Learned estimates of DFT results (not first-principles results):

Dy2LaTe (Cmcm), neutral La vacancy, La-rich | ML-r²SCAN+rVV10 | defect formation enthalpy ΔHf: 2.15 eV
BaIrO2 (Cmcm), V_O⁰, O-rich | ML-r²SCAN | defect formation enthalpy ΔHf: 3.61 eV
Rb3SbSe3 (P213), V_Se⁰, Se-rich | ML-r²SCAN | defect formation enthalpy ΔHf: 2.36 eV
Nb2YB2 (P4/mbm), V_B⁰, B-rich | ML-r²SCAN | defect formation enthalpy ΔHf: 2.39 eV
In3S4 (R-3m), V_S⁰, S-rich | ML-r²SCAN+rVV10 | defect formation enthalpy ΔHf: 1.83 eV
MnWRu2 (Fm-3m), V_Ru⁰, Ru-rich | ML-r²SCAN | defect formation enthalpy ΔHf: 1.96 eV
Zr5C4 (P-1), V_C⁰, C-rich | ML-r²SCAN | defect formation enthalpy ΔHf: 2.18 eV
CsTlI4 (P21/c), neutral Tl vacancy, Tl-rich | ML-r²SCAN+rVV10 | defect formation enthalpy ΔHf: 2.40 eV
Ga6Co3Ir3O16 (Cc), V_O⁰, O-rich | ML-r²SCAN | defect formation enthalpy ΔHf: 3.54 eV
Nb2MoN2 (Pm), V_Mo⁰, Mo-rich | ML-r²SCAN | defect formation enthalpy ΔHf: 1.65 eV
SrNi2Si (R-3m), neutral Ni vacancy, Ni-rich | ML-r²SCAN | defect formation enthalpy ΔHf: 1.04 eV
Li2ZnSnTe4 (I-42m), V_Te⁰, Te-rich | ML-r²SCAN+rVV10 | defect formation enthalpy ΔHf: 1.64 eV
La4MnSSe6 (P63mc), V_Se⁰, Se-rich | ML-r²SCAN | defect formation enthalpy ΔHf: 3.81 eV
TiV2O4 (Fd-3m), Va_Ti⁰, Ti-rich | ML-r²SCAN+U | defect formation enthalpy ΔHf: 4.93 eV
MgIrGa (Amm2), V_Ga⁰, Ga-rich | ML-r²SCAN | defect formation enthalpy ΔHf: 1.91 eV
TiNi4Sn4 (I4/mmm), V_Ni⁰, Ni-rich | ML-r²SCAN | defect formation enthalpy ΔHf: 0.58 eV
Ra3Sr4O7 (Immm), V_O⁰, O-rich | ML-r²SCAN | defect formation enthalpy ΔHf: 6.16 eV
CoBiF6 (R-3), V_Co⁰, Co-rich | ML-r²SCAN+U | defect formation enthalpy ΔHf: 8.29 eV
LaEr2ScAgSn (P-62m), V_Sc⁰, Sc-rich | ML-r²SCAN | defect formation enthalpy ΔHf: 1.61 eV
K3RbTl12O20 (P-1), neutral O vacancy, O-rich | ML-r²SCAN | defect formation enthalpy ΔHf: 0.95 eV
YMg3Al2Pt11 (R3m), V_Mg⁰, Mg-rich | ML-r²SCAN | defect formation enthalpy ΔHf: 2.62 eV
Ta4TiNb4Mo2Ir (P4/mmm), V_Mo⁰, Mo-rich | ML-r²SCAN | defect formation enthalpy ΔHf: 3.08 eV
Sc4Bi2Pd6O21 (P31m), V_O⁰, O-rich | ML-r²SCAN+U | defect formation enthalpy ΔHf: 1.48 eV
MgTh2N3 (Immm), V_N⁰, N-rich | ML-r²SCAN | defect formation enthalpy ΔHf: 3.73 eV
Nd2GeO5 (Cmcm), V_Ge⁰, Ge-rich | ML-r²SCAN | defect formation enthalpy ΔHf: 8.21 eV
Lu6Zr9AgN13 (I4/mmm), V_N⁰, N-rich | ML-r²SCAN | defect formation enthalpy ΔHf: 2.94 eV
SrMgN2 (C2/m), V_N⁰, N-rich | ML-r²SCAN | defect formation enthalpy ΔHf: 1.43 eV
PdNi2 (Fd-3m), V_Ni⁰, Ni-rich | ML-r²SCAN | defect formation enthalpy ΔHf: 1.18 eV
La4Tb3DyO12 (R-3c), neutral O vacancy, O-rich | ML-r²SCAN+U | defect formation enthalpy ΔHf: 6.77 eV
Hf3CoN (Pm-3m), V_N⁰, N-rich | ML-r²SCAN | defect formation enthalpy ΔHf: 4.21 eV
ScNb3Ga2C2 (P3m1), neutral Ga vacancy, Ga-rich | ML-r²SCAN | defect formation enthalpy ΔHf: 2.65 eV
La2Be9B11 (P4/mbm), V_B⁰, B-rich | ML-r²SCAN | defect formation enthalpy ΔHf: 2.35 eV